Surrogate-model predictions

* 4H-SiC (space group P63mc), Mo on C's site next to vanadium (V, which isn't a vacancy) on Si's site: ML-hybrid DFT (HSE06) association energy (positive if bound) for Fermi level in the middle of the gap 1.72 eV
* h-boron nitride (space group P6$_{3}$/mmc), pair made of Zr replacing B and a N self-interstitial: estimated hybrid DFT (HSE06) association energy (positive if bound) for Zr$_\text{B}^{+}$ + N$_\text{i}^{0}$ ⇌ (Zr$_\text{B}$–N$_\text{i}$)$^{+}$ 1.28 eV
* ordered Hf$_{0.5}$Zr$_{0.5}$O$_{2}$ (space group Pc), pair made of Al replacing Zr and Ge replacing Zr, alloy in an ordered configuration: estimated hybrid DFT (HSE06) association energy (positive if bound) for Al$_\text{Zr}^{0}$ + Ge$_\text{Zr}^{+}$ ⇌ (Al$_\text{Zr}$–Ge$_\text{Zr}$)$^{+}$ 0.5 eV
* tetragonal STO, pair made of Hf replacing Sr and In replacing Ti: ML-predicted hybrid DFT (HSE06) association energy (positive if bound) for Fermi level at the conduction band minimum 0.02 eV
* 2H-tungsten diselenide, pair made of In replacing W and In replacing W: surrogate hybrid DFT (HSE06) association energy (positive if bound) for neutral defects 0.44 eV
* wurtzite gallium nitride, pair made of interstitial H and interstitial Na: estimated hybrid DFT (HSE06) association energy (positive if bound) for H$_\text{i}^{-}$ + Na$_\text{i}^{+}$ ⇌ (H$_\text{i}$–Na$_\text{i}$)$^{0}$ 0.92 eV
* zinc-blende gallium phosphide, pair made of a Ga-on-P antisite and interstitial H: ML-predicted hybrid DFT (HSE06) association energy (positive if bound) for Ga$_\text{P}^{0}$ + H$_\text{i}^{+}$ ⇌ (Ga$_\text{P}$–H$_\text{i}$)$^{+}$ 0.98 eV
* wurtzite AlN (space group P63mc), vacancy of N next to interstitial Cl: ML-predicted hybrid DFT (HSE06) association energy (positive if bound) for V$_\text{N}^{+}$ + Cl$_\text{i}^{+}$ ⇌ (V$_\text{N}$–Cl$_\text{i}$)$^{2+}$ 1.12 eV
* low quartz (silica), pair made of P replacing Si and interstitial C: ML-estimated hybrid DFT (HSE06) association energy (positive if bound) for P$_\text{Si}^{+}$ + C$_\text{i}^{0}$ ⇌ (P$_\text{Si}$–C$_\text{i}$)$^{+}$ 0.7 eV
* rhombohedral perovskite LAO, pair made of P replacing Al and Sc replacing La: surrogate hybrid DFT (HSE06) association energy (positive if bound) for neutral defects 0.22 eV
* hexagonal germania, pair made of the O vacancy and interstitial C: ML-estimated hybrid DFT (HSE06) association energy (positive if bound) for V$_\text{O}^{0}$ + C$_\text{i}^{2+}$ ⇌ (V$_\text{O}$–C$_\text{i}$)$^{2+}$ 1.36 eV
* monoclinic hafnia (space group P2$_{1}$/c), pair made of interstitial Cu and interstitial Na: estimated hybrid DFT (HSE06) association energy (positive if bound) for neutral defects 1.43 eV
* 2H-molybdenum disulphide, pair made of Al replacing Mo and the Mo vacancy: estimated hybrid DFT (HSE06) association energy (positive if bound) for neutral defects 1.17 eV
* diamond cubic silicon (space group Fd-3m), pair made of a substitutional Te impurity and interstitial Cr: ML-estimated hybrid DFT (HSE06) association energy (positive if bound) for Fermi level in the middle of the gap 0.11 eV
* zinc-blende ZnS, pair made of N replacing S and interstitial Cr: ML-predicted hybrid DFT (HSE06) association energy (positive if bound) for N$_\text{S}^{-}$ + Cr$_\text{i}^{0}$ ⇌ (N$_\text{S}$–Cr$_\text{i}$)$^{-}$ 0.52 eV
* monoclinic gallium(III) oxide, pair made of Ge replacing Ga and interstitial Be: surrogate hybrid DFT (HSE06) association energy (positive if bound) for Ge$_\text{Ga}^{+}$ + Be$_\text{i}^{0}$ ⇌ (Ge$_\text{Ga}$–Be$_\text{i}$)$^{+}$ 0.24 eV
* rutile tin dioxide, pair made of Cd replacing Sn and interstitial N: ML-predicted hybrid DFT (HSE06) association energy (positive if bound) for Cd$_\text{Sn}^{2-}$ + N$_\text{i}^{2+}$ ⇌ (Cd$_\text{Sn}$–N$_\text{i}$)$^{0}$ 2.59 eV
* zinc-blende Si$_{0.5}$Ge$_{0.5}$, pair made of Pt replacing Si and interstitial Na, alloy in an ordered configuration: surrogate hybrid DFT (HSE06) association energy (positive if bound) for Fermi level at the valence band maximum 0.07 eV
* bixbyite indium(III) oxide, pair made of Ga replacing In and interstitial C: estimated hybrid DFT (HSE06) association energy (positive if bound) for Ga$_\text{In}^{0}$ + C$_\text{i}^{2+}$ ⇌ (Ga$_\text{In}$–C$_\text{i}$)$^{2+}$ 0.89 eV
* InGaZnO$_{4}$ (IGZO) (space group P2/m), pair made of Ca replacing Ga and Ca replacing Zn, alloy in an ordered configuration: ML-hybrid DFT (HSE06) association energy (positive if bound) for Ca$_\text{Ga}^{-}$ + Ca$_\text{Zn}^{0}$ ⇌ (Ca$_\text{Ga}$–Ca$_\text{Zn}$)$^{-}$ 0 eV
* 2H-WS2 (space group P63/mmc), F on S's site next to Ga on W's site: ML-predicted hybrid DFT (HSE06) association energy (positive if bound) for neutral defects 1.89 eV
* alpha-aluminum oxide (space group R-3c), pair made of Si replacing O and interstitial vanadium: ML-predicted hybrid DFT (HSE06) association energy (positive if bound) for neutral defects 4.69 eV
* anatase titanium dioxide (space group I4$_{1}$/amd), pair made of the Ti vacancy and interstitial Be: ML-predicted hybrid DFT (HSE06) association energy (positive if bound) for neutral defects 4.83 eV
* monoclinic zirconium dioxide, pair made of Li replacing Zr and Si replacing Zr: estimated hybrid DFT (HSE06) association energy (positive if bound) for Li$_\text{Zr}^{+}$ + Si$_\text{Zr}^{0}$ ⇌ (Li$_\text{Zr}$–Si$_\text{Zr}$)$^{+}$ 1.17 eV
* zinc-blende ZnSe, pair made of As replacing Se and interstitial Co: ML-estimated hybrid DFT (HSE06) association energy (positive if bound) for neutral defects 2.62 eV
* cubic cadmium telluride, pair made of Na replacing Cd and interstitial Cr: ML-hybrid DFT (HSE06) association energy (positive if bound) for Na$_\text{Cd}^{-}$ + Cr$_\text{i}^{+}$ ⇌ (Na$_\text{Cd}$–Cr$_\text{i}$)$^{0}$ 0.53 eV
* hexagonal La2O3 (space group P-3m1), C on La's site next to Y on La's site: estimated hybrid DFT (HSE06) association energy (positive if bound) for Fermi level at the conduction band minimum 0.09 eV
* beta-Si3N4 (space group P63/m), interstitial Mn next to interstitial O: ML-estimated hybrid DFT (HSE06) association energy (positive if bound) for Mn$_\text{i}^{+}$ + O$_\text{i}^{0}$ ⇌ (Mn$_\text{i}$–O$_\text{i}$)$^{+}$ 2.14 eV
* wurtzite zinc oxide, pair made of B replacing Zn and C replacing O: ML-hybrid DFT (HSE06) association energy (positive if bound) for B$_\text{Zn}^{+}$ + C$_\text{O}^{2+}$ ⇌ (B$_\text{Zn}$–C$_\text{O}$)$^{3+}$ 0.57 eV
* zinc-blende indium phosphide (space group F-43m), pair made of Ga replacing In and the P vacancy: surrogate hybrid DFT (HSE06) association energy (positive if bound) for Ga$_\text{In}^{0}$ + V$_\text{P}^{3+}$ ⇌ (Ga$_\text{In}$–V$_\text{P}$)$^{3+}$ 0.13 eV
* cubic Y2O3 (space group Ia-3), Y on O's site next to Zn on Y's site: estimated hybrid DFT (HSE06) association energy (positive if bound) for neutral defects 5.31 eV
* cuprite copper(I) oxide, pair made of As replacing Cu and the O vacancy: ML-predicted hybrid DFT (HSE06) association energy (positive if bound) for As$_\text{Cu}^{+}$ + V$_\text{O}^{0}$ ⇌ (As$_\text{Cu}$–V$_\text{O}$)$^{+}$ 0.41 eV